Approximate values from a learned model.

When the (01-12) surface of ThS2 (space group P-3m1) (from the bulk band edges) is calculated with ML-HSE06 hybrid DFT, the electron affinity χ is 3.22 eV. We ran ML-HSE06 hybrid DFT on the (11$\bar{1}$) Cs$_{2}$Hg$_{2}$CdGeTe$_{6}$ surface (space group C2/c) (from the bulk band edges) and found that its electron affinity χ is 3.57 eV. When the (001) YTa$_{3}$O$_{9}$ surface (space group C2/m) (from the bulk band edges) is calculated with ML-HSE06 hybrid DFT, the electron affinity χ is 2.90 eV. When the (111) surface of CaGeSiO5 (space group C2/c) (from the bulk band edges) is calculated with ML-r2SCAN meta-GGA, the electron affinity χ is 2.41 eV. When the (10-1) surface of RbMnS2 (space group P-1) (from the bulk band edges) is calculated with ML-r2SCAN+U, the electron affinity χ is 2.97 eV. We ran ML-r2SCAN+U on the (010) Sr(VO)$_{2}$(PO$_{4}$)$_{2}$ surface (space group Fdd2) (from the bulk band edges) and found that its electron affinity χ is 5.38 eV. When the (100) ordered AgBTe$_{0.5}$S$_{1.5}$ surface (space group C2) (from the bulk band edges) is calculated with ML-r2SCAN meta-GGA, the electron affinity χ is 3.65 eV. When the (100) CaMg$_{2}$Si$_{2}$O$_{7}$ surface (space group C2/c) (from the bulk band edges) is calculated with ML-r2SCAN meta-GGA, the electron affinity χ is 1.12 eV. When the (20-1) surface of BiCrO4Cl (space group C2/m) (from the bulk band edges) is calculated with ML-HSE06 hybrid DFT, the electron affinity χ is 5.67 eV. When the (100) K$_{2}$Cs(NH$_{2}$)$_{3}$ surface (space group P4$_{2}$/m) (from the bulk band edges) is calculated with ML-HSE06 hybrid DFT, the electron affinity χ is 0.14 eV. When the (001) KCrAs$_{2}$O$_{7}$ surface (space group P2/c) (from the bulk band edges) is calculated with ML-r2SCAN+U, the electron affinity χ is 4.09 eV. When the (001) surface of Rb2CrO4 (space group Pnma) (from the bulk band edges) is calculated with ML-r2SCAN meta-GGA, the electron affinity χ is 2.25 eV. When the (121) PbBiAl$_{2}$O$_{5}$F surface (space group P4/m) (from the bulk band edges) is calculated with ML-r2SCAN meta-GGA, the electron affinity χ is 3.16 eV. When the (121) ordered CsTe$_{0.75}$Se$_{0.25}$ surface (space group P2/m) (from the bulk band edges) is calculated with ML-HSE06 hybrid DFT, the electron affinity χ is 1.88 eV. We ran ML-r2SCAN meta-GGA on the (100) LaMnSbO surface (space group P4/nmm) (from the bulk band edges) and found that its electron affinity χ is 2.86 eV. When the (001) surface of In3BSb4 (space group I-42m) (from the bulk band edges) is calculated with ML-HSE06 hybrid DFT, the electron affinity χ is 3.96 eV. We ran ML-HSE06 hybrid DFT on the (01-18) surface of MgAlPSe (space group R3m) (from the bulk band edges) and found that its electron affinity χ is 3.34 eV. When the (010) Cu$_{3}$Cr$_{4}$(PO$_{4}$)$_{6}$ surface (space group P$\bar{1}$) (from the bulk band edges) is calculated with ML-HSE06 hybrid DFT, the electron affinity χ is 4.94 eV. When the (110) surface of Na2UO2(CO3) (space group Cmcm) (from the bulk band edges) is calculated with ML-HSE06 hybrid DFT, the electron affinity χ is 2.52 eV. When the (211) CsCl-type BaTe surface (from the bulk band edges) is calculated with ML-HSE06 hybrid DFT, the electron affinity χ is 2.70 eV. When the (101) NiMgF$_{4}$ surface (space group C2/c) (from the bulk band edges) is calculated with ML-r2SCAN meta-GGA, the electron affinity χ is 3.27 eV. We ran ML-r2SCAN meta-GGA on the (10$\bar{1}$7) ordered In$_{0.5}$Al$_{0.5}$Se surface (space group R3m) (from the bulk band edges) and found that its electron affinity χ is 3.92 eV. We ran ML-r2SCAN meta-GGA on the (10$\bar{1}$2) BiAlMoO$_{6}$ surface (space group P$\bar{3}$1c) (from the bulk band edges) and found that its electron affinity χ is 5.42 eV. When the (10$\bar{1}$1) CaMg$_{2}$F$_{6}$ surface (space group P$\bar{3}$1m) (from the bulk band edges) is calculated with ML-r2SCAN meta-GGA, the electron affinity χ is 1.40 eV. When the (010) surface of InBiO3 (space group Pnma) (from the bulk band edges) is calculated with ML-r2SCAN meta-GGA, the electron affinity χ is 2.24 eV. We ran ML-r2SCAN+U on the (001) CaAg$_{2}$NiF$_{6}$ surface (space group P2$_{1}$/c) (from the bulk band edges) and found that its electron affinity χ is 3.74 eV. When the (110) Ba$_{2}$Nb$_{2}$O$_{7}$ surface (space group Cmc2$_{1}$) (from the bulk band edges) is calculated with ML-HSE06 hybrid DFT, the electron affinity χ is 2.41 eV. When the (10$\bar{1}$) Cu$_{3}$As$_{2}$O$_{8}$ surface (space group P$\bar{1}$) (from the bulk band edges) is calculated with ML-r2SCAN meta-GGA, the electron affinity χ is 5.40 eV. We ran ML-r2SCAN meta-GGA on the (103) Cu$_{2}$BeSnS$_{4}$ surface (space group I$\bar{4}$) (from the bulk band edges) and found that its electron affinity χ is 4.65 eV. We ran ML-HSE06 hybrid DFT on the (10$\bar{1}$) facet of Dy$_{2}$O$_{2}$(SO$_{4}$) (space group C2/c) (from the bulk band edges) (remark: 4f levels left out) and found that its electron affinity χ is 1.02 eV. When the (110) FeGa$_{2}$S$_{4}$ surface (space group I$\bar{4}$) (from the bulk band edges) is calculated with ML-HSE06 hybrid DFT, the electron affinity χ is 4.03 eV. When the (100) BeZn$_{3}$S$_{4}$ surface (space group P$\bar{4}$m2) (from the bulk band edges) is calculated with ML-HSE06 hybrid DFT, the electron affinity χ is 2.86 eV.